Formula, Symmetry, Case, Theory, Remark, Result
Sc2Cu10Si3Rh(001) slab, "P-4m2, No. 115", -, ML-r²SCAN, -, surface energy 1.64 J/m²
LiBa3Pb3(11-21) slab, "P-62m, No. 189", -, ML-PBEsol, -, work function 2.96 eV
junction between KTa0.5Sb0.5O3 and CaZr0.75Ti0.25O3 on SrZr0.75Hf0.25O3(001), -, -, an ML model of a dielectric-dependent hybrid + spin-orbit coupling, this method failed a lab check, hole barrier from the first layer into the second -0.04 eV
CdSiAsP, "I212121, No. 24", "palladium incorporated on the cadmium sublattice, growth conditions most conducive to defect formation", ML-r²SCAN with HSE06 band edges, further charges may be stable, formation energy with Fermi level in mid gap 1.31 eV
amorphous Er0.6Lu0.4O1.5 on Si, -, -, ML-r²SCAN with hybrid band edges, a learned potential made the glass; this method failed a lab check; 4f levels left out, electron barrier 1.61 eV
KLa(NH2)4, C2/c, -, ML-r²SCAN, -, hole mass 5.0 m_e
amorphous As48La41Al11 oxide, -, -, ML-HSE06, a learned potential made the glass, predicted gap with tail states 5.05 eV
cesium aluminum molybdate(010) slab, "Pccm, No. 49", -, ML-r²SCAN, -, ionization potential 6.27 eV
ZnSnSb2, I-42d, "Pd on Sn's site, in the growth that favours it most", ML-r²SCAN+rVV10 with HSE06 band edges, further charges may be stable, formation energy with Fermi level in mid gap 1.71 eV
melt-quenched amorphous SiYTaOx (Si:Y:Ta = 69:20:11), -, -, an ML model of a learned potential, -, density 3.36 g/cm³
amorphous Al0.6Pr0.4O1.5 on InP, -, -, ML-r²SCAN with hybrid band edges, a learned potential made the glass; this method failed a lab check; 4f levels left out, electron barrier 2.75 eV
Ta, Im-3m, dilute P solute, ML-r²SCAN, -, heat of solution from its element -0.73 eV
amorphous Si0.8Sr0.2O1.8 on GaN, -, -, ML-r²SCAN with hybrid band edges, a learned potential made the glass; this method failed a lab check, electron barrier 3.38 eV
NdSbO4, C2/c, (010) surface, ML-r²SCAN, 4f levels left out, ionization potential 7.34 eV
Ba6Sn2TeO4, "P63/mcm, No. 193", -, ML-r²SCAN+rVV10, -, bulk modulus 44.4 GPa
manganese tetrafluoride, "P42/m, No. 84", -, ML-r²SCAN, -, hole mass 17.0 m_e